Output of a DFT surrogate (not first-principles results):

[ML-HSE06 + SOC] interface of SiGe (21.875% Ge) with ZnMgSe (43.75% Zn) on Si0.375Ge0.625(001) (remark: this method failed a lab check): CBO (Zn0.4375Mg0.5625Se − Si0.78125Ge0.21875) = 0.49 eV
[ML-r2SCAN with hybrid band edges] a-Ta0.8Ti0.2O2.4/GaN heterojunction (remark: a learned potential made the glass; this method failed a lab check): conduction-edge offset (Ta0.8Ti0.2O2.4 relative to GaN) = 1.10 eV